Surrogate-model predictions

surrogate HSE06 run on HfZrO4 (Pc), interstitial F atom immediately neighbouring the Ge_Zr substitutional defect, an ordered alloy (remark: shallow levels aren't counted) finished: E(+1/0) − E_VBM = 0.72 eV
ML-estimated HSE06 run on alpha-Al2O3, O_i defect in the first coordination shell of the Li_Al substitutional defect (remark: shallow levels aren't counted) finished: (-1/-2) level measured from the valence band maximum = 2.45 eV
ML-HSE06 run on bixbyite In2O3, Fe(i)(0) finished: migration barrier = 0.73 eV
ML-HSE06 run on silicon, Sb on Si's site next to Se on Si's site (remark: shallow levels aren't counted) finished: transition level for +1/0 relative to the VBM = 1.02 eV
ML-estimated HSE06 run on wurtzite AlN (P63mc), Fe on Al's site next to Y on Al's site finished: binding energy for E_F pinned at the valence band's top = 0.12 eV
ML-estimated HSE06 run on monoclinic HfO2, Y_Hf-Fe_i pair finished: equilibrium binding energy at mid-gap = 0.42 eV
surrogate HSE06 run on tetragonal SrTiO3 (I4/mcm), As on Sr's site next to As on Sr's site (remark: shallow levels aren't counted) finished: ε(+6/+4) above the valence band maximum = 1.28 eV
ML-predicted HSE06 run on BN (F4̄3m, cubic), vanadium at an interstitial site paired with vanadium at an interstitial site (remark: shallow levels aren't counted) finished: E_CBM - E(0/-1) = 0.35 eV
surrogate HSE06 run on α-quartz SiO2, F on O's site next to Sr on Si's site finished: binding energy (positive if they attract) (F_O(+1) + Sr_Si(0) → F_O–Sr_Si(+1)) = 2.49 eV
ML-estimated HSE06 run on rutile TiO2, substitutional Mn on the Ti sublattice next to a Se_O substitution finished: charge-conserving binding energy for Mn_Ti(0) + Se_O(0) → Mn_Ti–Se_O(0) = 0.17 eV
estimated HSE06 run on cubic GaAs, Ga_As-Mg_Ga pair (remark: shallow levels aren't counted) finished: 0/-1 level below the conduction band minimum = 0.81 eV
ML-predicted HSE06 run on monoclinic Ga2O3, nearest-neighbour pair of Mo occupying one Ga site and substitutional Mo on the Ga site finished: binding energy of the pair in charge state +4 = -1.2 eV
ML-HSE06 run on beta-SiC, complex of a Be_Si substitution and antimony replacing a silicon atom (remark: shallow levels aren't counted) finished: ε(0/-1) above the valence band maximum = 0.81 eV
ML-estimated HSE06 run on ZnS, Hf_i in the +1 charge state, zinc-blende finished: activation energy for migration = 1.37 eV
surrogate r2SCAN run on rutile SnO2, interstitial As atom carrying total charge +1 finished: kinetic barrier to long-range diffusion = 0.73 eV
estimated HSE06 run on orthorhombic Si2N2O, S at a site normally held by O in the first coordination shell of Ti at a site normally held by Si finished: binding energy evaluated at the valence band's top = 1.58 eV